Machine-learning estimates, not calculations

## 4H-CSi, phosphorus-on-silicon substitution neighboring copper in an interstitial position
ML-HSE06 hybrid DFT results
pairing energy for Fermi level at the conduction band minimum (isolated defects minus complex): 0.84 eV

## HfO2 (Pca21), Al on Hf's site next to Br on O's site
ML-estimated HSE06 hybrid DFT results
pairing energy for Al_{Hf}⁰ + Br_{O}²⁺ → (Al_{Hf}–Br_{O})²⁺ (isolated defects minus complex): 1.82 eV